Values estimated by a neural network for known or invented materials (not first-principles results):

Task: estimate the ML-r2SCAN+rVV10 result for orthorhombic CuAs2Se (space group #44).
Answer: G 25.9 GPa

Q: What does ML-r²SCAN give for rhombohedral ErHgTl (space group #166)?
A: The G is 24.6 GPa.

Task: estimate the ML-r2SCAN+rVV10 result for monoclinic Rb12AlP4VS18 (space group #8).
Answer: G 8.6 GPa

Task: estimate the ML-r2SCAN+U+rVV10 result for monoclinic Ca2As2O7 (calcium pyroarsenate) (space group #14).
Answer: G 36.1 GPa